A machine-learned model estimated all of the following values to approximate the stated functional; they are not calculations or measurements. Some random noise has been added.

The separation energy per unit area (after relaxation, impurity kept on the side that minimizes the energy) for rhenium diboride-type ReB2(11-20) covered first with 9.4 atoms of B per square nanometre and then with Ag(111) (remark: this method has passed no lab check, and failed one on pairs that react), according to ML-estimated r2SCAN+rVV10, is 2.0 J/m².
Entry for the Au_i defect at the boundary between SiGe(001) and a film of amorphous Al0.9Mg0.1O1.45 (remark: an idealized interface; a learned potential made the glass): ML-estimated r2SCAN dopant segregation energy = -1.8 eV.
The relaxed interfacial work of separation for NiAl(110) bonded to orthorhombic perovskite-type LaScO3(100) with F at 0.62 monolayer coverage in between (remark: not checked against measurements), according to ML-estimated r2SCAN, is about 1.61 J/m2.
As for the Sn(100)/ZrO2(001) (tetragonal zirconia structure) boundary decorated with Cl at an areal density of 8.4 nm^-2 (remark: this method failed a lab check: a work of adhesion's change between two substrates), the work of separation with ML-estimated r2SCAN+rVV10 comes out at about 0.57 J/m².
The short answer is that the ML-estimated r2SCAN segregation energy per dopant atom for one Pt atom in an interstitial position placed at the NiGa-on-Si(001) interface (remark: an idealized interface) is -3.0 eV.
